Rough figures, taken from calculations and perturbed at random.

For Mo on In's site next to Sn on In's site in bixbyite In2O3 (Ia-3) (remark: at or just beyond a band edge in HSE06), the (2+/1+) thermodynamic transition level above the valence band edge at the approximate DFT (r2SCAN) level of theory is about 1.80 eV.
[approximate HSE06+SOC] The ΔEc (ZnTe relative to Zn₀.₀₆₂₅Mg₀.₉₃₇₅S₀.₄₃₇₅Te₀.₅₆₂₅) for a Zn₀.₀₆₂₅Mg₀.₉₃₇₅S₀.₄₃₇₅Te₀.₅₆₂₅/ZnTe heterostructure, coherently strained to (001)-oriented ZnTe is 0.1 eV.
At the approximate HSE06+SOC level, the segregation energy E_seg from the bulk for the Si/amorphous Ti₀.₅₀Si₀.₅₀ interface (sample 14) with S in place of Si at site 2 of layer 2 (neighboring atoms: 2 Ti and 3 Si) is about -2.58 eV.
The entry for N on the O site next to La on the Hf site in HfO₂ (#29) records the approximate hybrid DFT (HSE06) pair binding energy for neutral defects (positive means attraction) as 1.47 eV.
With approximate HSE06+SOC, the ΔEv (InP₀.₆₂₅Sb₀.₃₇₅ relative to CdSe) for an InSb₀.₃₇₅P₀.₆₂₅/CdSe heterostructure, coherently strained to (110)-oriented InP₀.₄₃₇₅Sb₀.₅₆₂₅ is about 0.96 eV.
With exchange and correlation described by approximate hybrid DFT (HSE06), the (0/1-) thermodynamic transition level above the valence band edge for Zr on the Y site in cubic Y₂O₃ (#206) is 5.82 eV.
With approximate r²SCAN with HSE06 band edges, the ΦBp for YPt₂ on GaAs(001) (remark: this method failed its lab check) is about 1.69 eV.
Our approximate PBE0 estimate of the pair binding energy for (Zn_{Al}–v_{N})²⁻ formed from Zn_{Al}¹⁻ + v_{N}¹⁻ (positive means attraction) for a missing N atom next to Zn on the Al site in AlN is about 0.0 eV.
When an interstitial C atom next to a substitutional Zn impurity in Si (remark: Zn_Si–C_i(+1) can rearrange into a lower defect; Zn_Si–C_i(+1) has rearranged away from the named sites; the host may rearrange around Zn_Si–C_i(+1); Zn_Si–C_i(0) can rearrange into a lower defect; Zn_Si–C_i(0) has rearranged away from the named sites; the host may rearrange around Zn_Si–C_i(0); Zn_Si–C_i can rearrange into a lower defect) is treated with approximate hybrid DFT (HSE06), the (1+/0) thermodynamic transition level above the valence band edge is about 0.55 eV.
Note on Y on the Hf site next to La on the Zr site in ZrHfO₄ (#7, an ordered alloy): metastable (1-/2-) thermodynamic transition level above the valence band edge with approximate DFT (r2SCAN) is 0.27 eV.
Property: ΔEv (MgAl₂Se₄ relative to Mo₀.₅W₀.₅Se₂); system: W₀.₅Mo₀.₅Se₂/MgAl₂Se₄ bilayer (remark: this method failed a lab check: barrier for holes); approximate r²SCAN+rVV10 with HSE06 band edges value: about 0.03 eV.
Estimated electron injection barrier shift for a-Ti₀.₅₀(Si,Ge)0.50/Si₀.₅Ge₀.₅ contact sample 3 with interstitial S in the film (site 1, neighbors: 1 Ti, 3 Ge, 2 Si) (approximate HSE06+SOC): 0.1 eV.
This section concerns a Ga₀.₄₃₇₅In₀.₅₆₂₅P/Ge₀.₉₀₆₂₅Si₀.₀₉₃₇₅ heterostructure, coherently strained to (110)-oriented Ge (remark: this method failed a lab check: barrier for electrons), whose ΔEc (Si₀.₀₉₃₇₅Ge₀.₉₀₆₂₅ relative to In₀.₅₆₂₅Ga₀.₄₃₇₅P) in approximate HSE06+SOC is -0.24 eV.
For the metastable (3+/2+) thermodynamic transition level above the valence band edge of N on O's site in ZrSiO4 (I41/amd), approximate hybrid DFT (HSE06) yields 1.24 eV.
Question: For the CaMoO₄(001)/La₂Si₂O₇(011) heterojunction, what is the ΔEc (CaMoO₄ relative to La₂Si₂O₇) in approximate r²SCAN+rVV10 with HSE06 band edges? Answer: about -3.19 eV.
For the metastable (4+/3+) thermodynamic transition level below the conduction band edge for Cl on O's site next to Ga on Zr's site in monoclinic ZrO2 (P21/c) (remark: the host may rearrange around Cl_O–Ga_Zr(+4)), the approximate hybrid DFT (HSE06) value is about 4.12 eV.
Using approximate DFT (r2SCAN), we find that the (1+/0) thermodynamic transition level above the valence band edge for Hf on the Al site in AlN is about 4.27 eV.
